- Fm-3m SrS(100) on Pnma Ca3AsN(110): ML-r2SCAN+rVV10 with HSE06 band edges valence band offset (SrS relative to Ca3AsN) -2.79 eV
- Na3P (0001) [P6_3/mmc]/Y2O3 (110) [Ia-3] heterojunction: ML-r2SCAN+rVV10 with HSE06 band edges valence band offset (Na3P relative to Y2O3) 2.80 eV
- YOF (0001) [R-3m]/VS4 (11-1) [C2/c] heterojunction: ML-r2SCAN+rVV10 with HSE06 band edges valence band offset (YOF relative to VS4) -1.94 eV
- P212121 BaSiO3(001) on P42/mnm MgF2(100): ML-r2SCAN+rVV10 with HSE06 band edges valence band offset (BaSiO3 relative to MgF2) 2.83 eV
- LaSF (001) [P4/nmm]/TaON (11-1) [P2_1/c] heterojunction: ML-r2SCAN+rVV10 with HSE06 band edges valence band offset (LaSF relative to TaON) 0.12 eV
- YN (100) [Fm-3m]/NaTlO2 (10-14) [R-3m] heterojunction: ML-r2SCAN+rVV10 with HSE06 band edges valence band offset (YN relative to NaTlO2) 1.83 eV
- KZnF3 (110) [Pm-3m]/SiC (110) [F-43m] heterojunction: ML-r2SCAN+rVV10 with HSE06 band edges valence band offset (KZnF3 relative to SiC) -3.52 eV
- LiCl (100) [Fm-3m]/GaN (11-20) [P6_3mc] heterojunction, fit 2: ML-r2SCAN+rVV10 with HSE06 band edges valence band offset (LiCl relative to GaN) -2.13 eV
- NaMgAs (001) [P4/nmm]/InSe (0001) [R3m] heterojunction: ML-r2SCAN+rVV10 with HSE06 band edges valence band offset (NaMgAs relative to InSe) 1.39 eV
- BaI2 (101) [Pnma]/Al2O3 (01-12) [R-3c] heterojunction, fit 2: ML-r2SCAN+rVV10 with HSE06 band edges valence band offset (BaI2 relative to Al2O3) 1.85 eV
- P63mc BeO(10-10) on P63/mmc WSe2(0001), fit 2: ML-r2SCAN+rVV10 with HSE06 band edges valence band offset (BeO relative to WSe2) -3.40 eV
- I41/amd ThCl4(101) on Fm-3m GeTe(100): ML-r2SCAN+rVV10 with HSE06 band edges valence band offset (ThCl4 relative to GeTe) -4.01 eV
- Ba2ZrO4 (001) [I4/mmm]/SrF2 (110) [Fm-3m] heterojunction: ML-r2SCAN+rVV10 with HSE06 band edges valence band offset (Ba2ZrO4 relative to SrF2) 3.75 eV
- NaCl (100) [Fm-3m]/PrAlO3 (01-12) [R-3c] heterojunction: ML-r2SCAN+rVV10 with HSE06 band edges (remark: 4f levels left out) valence band offset (NaCl relative to PrAlO3) -1.55 eV
- GdTaO4 (001) [P2/c]/BN (0001) [P6_3/mmc] heterojunction: ML-r2SCAN+rVV10 with HSE06 band edges (remark: 4f levels left out) valence band offset (GdTaO4 relative to BN) -1.82 eV
- SnSe (100) [Pnma]/InGaO3 (0001) [P6_3/mmc] heterojunction: ML-r2SCAN+rVV10 with HSE06 band edges valence band offset (SnSe relative to InGaO3) 3.41 eV
- Fm-3m Rb2O(110) on Fd-3m La2Hf2O7(110): ML-r2SCAN+rVV10 with HSE06 band edges valence band offset (Rb2O relative to La2Hf2O7) 2.27 eV
- SrIn2P2 (10-10) [P6_3/mmc]/CaF2 (111) [Fm-3m] heterojunction: ML-r2SCAN+rVV10 with HSE06 band edges valence band offset (SrIn2P2 relative to CaF2) 6.86 eV
- GaSb (111)A [F-43m]/AlInN2 (010) [Pmc2_1] [wurtzite (10-10)] heterojunction, fit 2: ML-r2SCAN+rVV10 with HSE06 band edges valence band offset (GaSb relative to AlInN2) 1.96 eV
- Pnma LaGaO3(001) on P63/mmc BaNiO3(10-10): ML-r2SCAN+rVV10 with HSE06 band edges valence band offset (LaGaO3 relative to BaNiO3) -0.04 eV
- ZnSe (110) [F-43m]/SnO2 (110) [P4_2/mnm] heterojunction: ML-r2SCAN+rVV10 with HSE06 band edges valence band offset (ZnSe relative to SnO2) 2.34 eV
- Al2O3 (0001) [R-3c]/AgBr (111) [Fm-3m] heterojunction: ML-r2SCAN+rVV10 with HSE06 band edges valence band offset (Al2O3 relative to AgBr) -1.38 eV
- KAuO2 (011) [Pmmm]/As2Se3 (010) [P2_1/c] heterojunction: ML-r2SCAN+rVV10 with HSE06 band edges valence band offset (KAuO2 relative to As2Se3) -0.77 eV
- Ge2ON2 (110) [Cmc2_1]/TiO2 (110) [P4_2/mnm] heterojunction: ML-r2SCAN+rVV10 with HSE06 band edges valence band offset (Ge2ON2 relative to TiO2) 0.55 eV